{"formula": "CsYTmAu6", "sg": "P21", "xc": "ML-r2SCAN meta-GGA", "transverse speed of sound [km s⁻¹]": 1.197}
{"formula": "Ta8In2C3N3", "sg": "P-3m1", "xc": "ML-r2SCAN meta-GGA", "Re(ε) at 633 nm": 1.6}